Estimates, from a fitted model

ML-estimated enthalpy of formation [eV atom⁻¹]:
Cu₂WO₅: -1.5
C2O4Sm2: -2.6
Te₀.₉₆Se₀.₀₄: -0.02
ZnH₁₄CrO₁₁: -1.2
FeGe₃: -0.04
NbAlF8: -3.4
ZrMn: -0.22
Cl₆Mo: -0.9
In₂Te₂Se: -0.49
La₂SiO₃: -3.2
Pt₄Sn: -0.34
YAg₂: -0.29
EuCu₆ [Pnma]: -0.10
LaTa₂: 0.06
Ba₂HgInK₄: -0.19
AlH₆K₃: -0.32
YGe₃Br₆Cl₃: -1.2
TaBr₃ (tantalum tribromide): -1.0
SF: -1.0
Ag3SbTe4: -0.11
Ta2Te3O11: -2.0
CSeO₄: -1.0
GdSbF6: -3.3
N2H8SCl6: -0.38